ML estimates for materials that may not exist (not simulated directly)

We ran ML-DFT (r2SCAN) on HfNa₂F₆ [P3̄m1] and found that its valence-band hole effective mass is 6 m0.